Surrogate-model predictions

## rhombohedral Sb(0001) deposited on hexagonal Tc(10-11)
ML-r2SCAN+rVV10 results
interfacial work of separation: 2.2 J/m²

## V(110) on top of B-terminated CuAl2-structured Mo2B(001)
ML-r2SCAN+rVV10 results
remark: this method has passed no lab check, and failed one on pairs that react
interfacial work of separation: 5.7 J/m²